Estimated by a model fitted to DFT

| Formula | Functional | Remark | Work of separation [J/m²] |
|---|---|---|---|
| Hf5Al3N(10-11) (P63/mcm)/RbLuSe2(10-14) (R-3m) | ML-estimated r²SCAN+rVV10 | this method failed a lab check: work of separation | 1.18 |
| Cr2AlC(0001) (P63/mmc)/Cr3C(010) (Pnma) | ML-estimated r²SCAN+rVV10 | - | 6.03 |
| YSi2(10-10) (P6/mmm)/SrPd2(100) (Fd-3m) | ML-estimated r²SCAN+rVV10 | - | 3.02 |
| Cmcm ZrGe2(021) on Pm-3m Ti3AlN(110) | ML-estimated r²SCAN+rVV10 | - | 3.79 |